Throughout this document, values are a machine-learned model's estimates of what the named functional would produce, not calculations or measurements. Some random noise has been added.

For the work of separation (relaxed separated slabs minus the joined interface, per unit area, with the impurity on its preferred side) of Ag(111) bonded to pseudobrookite-type Ta3N5(110) with aluminum impurities at 1.2e15 cm⁻² in between (remark: this method failed its lab check), ML-estimated r²SCAN+rVV10 yields 1.5 J/m2.
The ML-estimated r²SCAN+rVV10 data give the work of separation after relaxation for the W(110)-on-molybdenum disilicide-type WSi2(101) interface carrying 1.3e15 atoms/cm² of carbon (remark: this method has passed no lab check, and failed one on pairs that react) as about 2.95 J/m2.
Next is a layer of Sb(0001) on a substrate of Nb-terminated aluminium diboride-type NbB2(0001) with fluorine at an areal density of 4.6 nm^-2 sandwiched between them (remark: not checked against measurements), where ML-estimated r²SCAN puts the work of separation after relaxation at 0.5 J/m2.
Result for Nb(110) on delafossite-type PtCoO2(01-12) with nitrogen at an areal density of 5.8 nm^-2 trapped beneath the film (remark: not checked against measurements), ML-estimated r²SCAN level, relaxed work of adhesion: 2.51 J/m2.
The ML-estimated r²SCAN relaxed work of adhesion for the Tl(0001)-on-FeSi-type CoSi(001) interface carrying oxygen at a coverage of 1.22 ML (remark: not checked against measurements) is 0.87 J/m2.
Note that the ML-estimated r²SCAN impurity-modified work of separation for a film of NiAl(110) on aluminium diboride-type YB2(10-11) with chlorine at a coverage of 0.38 ML at the interface (remark: not checked against measurements) is about 0.12 J/m2.
The impurity-modified work of separation that ML-estimated r²SCAN assigns to an overlayer of Mo(110) on Mo-terminated cubic perovskite-type SrMoO3(001) with 12.7 atoms of sulfur per square nanometre at the buried interface (remark: not checked against measurements) is 1.0 J/m2.
For a system consisting of an overlayer of TiN(001) on ZrO2(-111) (baddeleyite type) with oxygen at 0.15 monolayer coverage at the buried interface (remark: not checked against measurements), the ML-estimated r²SCAN relaxed work of separation (cost per unit area of detaching the film, with the impurity on the more favourable face) is 1.4 J/m2.
Our ML-estimated r²SCAN estimate of the separation energy per unit area (after relaxation, impurity kept on the side that minimizes the energy) for Ag(001)/Al-terminated 211 MAX-type Ti2AlN(0001) with 14.2 atoms of manganese per square nanometre between film and substrate (remark: not checked against measurements) is about 2.23 J/m2.
ML-estimated r²SCAN+rVV10 impurity-modified work of separation for the Au(111)/Mo-terminated A15-type Mo3Si(001) interface after the addition of nitrogen at 0.35 monolayer coverage (remark: this method has passed no lab check, and failed one on pairs that react): 1.7 J/m2.
The entry for the interface between TiN(001) and MnP-type PtSi(111) containing carbon at 0.57 monolayer coverage (remark: this method has passed no lab check, and failed one on pairs that react) records the ML-estimated r²SCAN+rVV10 relaxed work of separation (impurity left on the energetically preferred surface) as 0.9 J/m2.
In this work, the relaxed separation energy per unit area for Al(001)/aluminium diboride-type MgB2(10-11) with fluorine at 0.88 monolayer coverage between film and substrate (remark: not checked against measurements) at the ML-estimated r²SCAN level is 0.7 J/m2.
The interfacial work of separation that ML-estimated r²SCAN assigns to Ag(001)/rock salt-type SrO(001) with phosphorus impurities at 9.1e14 cm⁻² between film and substrate (remark: not checked against measurements) is 0.4 J/m2.
In the case of the Rh(111)/MnP-type PtSi(011) interface after the addition of boron at 0.88 monolayer coverage (remark: not checked against measurements), the relaxed work of separation from ML-estimated r²SCAN is 2.1 J/m2.
The ML-estimated r²SCAN prediction for the relaxed separation energy per unit area of the Co(0001)-on-Pt-terminated delafossite-type PtCoO2(0001) interface carrying an amount of fluorine equivalent to 1/3 ML (remark: not checked against measurements) is 1.9 J/m2.
